A dilute Al solute in Ta [Im-3m] was studied in ML-r²SCAN, where its heat of solution ΔH$_{sol}$ from the pure element equals -0.4 eV.